Surrogate-model predictions

- zinc-blende GaAs, complex of gallium substituting for arsenic and potassium at a gallium site: estimated HSE06 (remark: shallow levels aren't counted) ε(-1/-2) − E_V 0.83 eV
- wurtzite ZnO [P63mc], complex of substitutional N on the O sublattice and a Re atom occupying a Zn site: surrogate HSE06 (remark: shallow levels aren't counted) +2/+1 level, VBM-referenced 1.68 eV
- crystalline InGaZnO4, with Ga and Zn ordered in rows, nearest-neighbor pair of a Hf_Zn substitution and Ag replacing a Ga atom: ML-estimated HSE06 (remark: shallow levels aren't counted) E(+1/0) − E_VBM 0.88 eV
- litharge-type SnO, complex of Na at a Sn site and a Sc atom occupying a Sn site: ML-predicted HSE06 (remark: shallow levels aren't counted) 0/-2 charge-state transition energy above the VBM 0.54 eV
- diamond cubic Si [Fd-3m], Mg on Si's site next to interstitial Mn: estimated HSE06 pair binding energy for a Fermi level at the conduction band's bottom 1.35 eV
- A-La2O3, Ge_La-Cl_i complex: ML-estimated HSE06 pair binding energy at total charge -4 0.42 eV
- 4H-SiC, O on Si's site next to Se on C's site: ML-HSE06 binding energy (positive if they attract) (Fermi level at the valence band's top) 0.13 eV
- alpha-Al2O3 [R-3c], single Li interstitial next to substitutional F on the O site: surrogate HSE06 complex binding energy for total charge -2 1.27 eV
- rutile GeO2 [P42/mnm], H interstitial with Na on the Ge sublattice as its nearest neighbour: ML-estimated HSE06 neutral-state association energy 4.27 eV
- 2H-WS2, Zn_W substitutional defect and Nb occupying one W site on neighbouring sites: ML-HSE06 (remark: shallow levels aren't counted) transition level above valence band (-2/-3) 1.3 eV
- polar orthorhombic HfO2, interstitially diffusing Fe carrying total charge +3: ML-estimated r2SCAN long-range migration barrier 2.87 eV
- C [Fd-3m], complex of a Be_i interstitial and a Ni_i interstitial: surrogate HSE06 association energy for Be_i(+1) + Ni_i(+1) → Be_i–Ni_i(+2) -0.57 eV
- 2H-WSe2, Na_W-Fe_i pair: ML-HSE06 (remark: shallow levels aren't counted) +1/0 thermodynamic level (from VBM) 0.28 eV
- alpha-quartz SiO2, defect pair of Mg incorporated on the Si sublattice and a vanadium interstitial: ML-estimated HSE06 pairing energy (positive = bound) for EF at midgap 3.14 eV
- bixbyite In2O3 [Ia-3], interstitial N and one C atom in place of a host O atom side by side: ML-HSE06 binding energy of the neutral pair 3.14 eV
- wurtzite GaN [P63mc], complex of a C_N substitution and Ca replacing a Ga atom: surrogate HSE06 (remark: shallow levels aren't counted) E(+2/0) − E_VBM 0.8 eV